Machine-learning estimates, not calculations

hexagonal TiB₂(0001) with a cubic ThGe(100) overlayer
functional: ML-r²SCAN+rVV10
work of separation: 3.35 J/m²

Ce(111) on top of ZnWO₄(010)
functional: ML-r²SCAN+rVV10
remark: this method failed a lab check: a work of adhesion's change between two substrates
work of separation: 2.04 J/m²

Ba(110) on Y2SiO5(001) (X2 oxyorthosilicate structure)
functional: ML-r²SCAN+rVV10
remark: this method failed a lab check: a work of adhesion's change between two substrates
work of separation: 1.03 J/m²

tetragonal ZnF₂(100) with a cubic TiC(100) overlayer
functional: ML-r²SCAN+rVV10
remark: this method failed a lab check: work of separation
work of separation: 1.37 J/m²

La(001) on top of TaC(110)
functional: ML-r²SCAN+rVV10
remark: this method has passed no lab check, and failed one on pairs that react
work of separation: 3.71 J/m²

Fm-3m Ir2P(100) on Pm-3m SrTiO3(100)
functional: ML-r²SCAN+rVV10
remark: this method failed a lab check: work of separation
work of separation: 3.48 J/m²

tetragonal AuI(001) with a rhombohedral AlF₃(011̄2) overlayer
functional: ML-r²SCAN+rVV10
work of separation: 0.2 J/m²

orthorhombic Zn₂SnO₄(001) [spinel (100)] with an orthorhombic Sr₃As₄(110) overlayer
functional: ML-r²SCAN+rVV10
work of separation: 1.31 J/m²

F-43m VFeSb(110) on Pm-3m CsAu(110)
functional: ML-r²SCAN+rVV10
work of separation: 1.39 J/m²

cubic CdSe(110) with an orthorhombic GeSe(001) overlayer
functional: ML-r²SCAN+rVV10
work of separation: 0.29 J/m²

hexagonal InN(101̄0) with an orthorhombic YGe₃(010) overlayer
functional: ML-r²SCAN+rVV10
remark: this method failed a lab check: work of separation
work of separation: 2.31 J/m²

tetragonal Gd₂BiO₂(001) with a trigonal Co₂AlSi₂(0001) overlayer
functional: ML-r²SCAN+rVV10
work of separation: 2.43 J/m²

hexagonal NbSi₂(0001) with a cubic HoRh(110) overlayer
functional: ML-r²SCAN+rVV10
work of separation: 3.35 J/m²

InSe(0001) [P6̄m2] with a tetragonal Sr₄As₂O(110) overlayer
functional: ML-r²SCAN+rVV10
work of separation: 0.45 J/m²

rhombohedral CaSnO₃(0001) with a monoclinic BiVO₄(111̄) overlayer
functional: ML-r²SCAN+rVV10
work of separation: 0.83 J/m²

monoclinic BiVO₄(010) with a cubic ScB₁₂(110) overlayer
functional: ML-r²SCAN+rVV10
remark: this method failed a lab check: work of separation
work of separation: 2.25 J/m²

tetragonal Sr₄P₂O(001) with a hexagonal AlTi₄N₃(0001) overlayer
functional: ML-r²SCAN+rVV10
remark: this method failed a lab check: work of separation
work of separation: 1.39 J/m²

P4/nmm ZrS(001) on Pbca HfO2(010)
functional: ML-r²SCAN+rVV10
remark: this method failed a lab check: work of separation
work of separation: 1.85 J/m²

Re(0001) on Pt-ended PtCoO2(0001) (delafossite structure)
functional: ML-r²SCAN+rVV10
remark: this method has passed no lab check, and failed one on pairs that react
work of separation: 6.42 J/m²

monoclinic MgV₂O₆(001) with a trigonal SiTe₂(0001) overlayer
functional: ML-r²SCAN+rVV10
remark: this method failed a lab check: work of separation
work of separation: 0.26 J/m²

TiO₂(110) [P4₂/mnm] with a cubic TiTc(110) overlayer
functional: ML-r²SCAN+rVV10
remark: this method failed a lab check: work of separation
work of separation: 2.28 J/m²

rhombohedral RbDyS₂(0001) with a cubic V₃Sb(111) overlayer
functional: ML-r²SCAN+rVV10
remark: this method failed a lab check: work of separation
work of separation: 0.37 J/m²

cubic ZrIr₃(100) with a cubic HoMg(110) overlayer
functional: ML-r²SCAN+rVV10
work of separation: 4.42 J/m²

rhombohedral PdCoO₂(011̄2) with an orthorhombic Mo₂C(010) overlayer
functional: ML-r²SCAN+rVV10
work of separation: 3.32 J/m²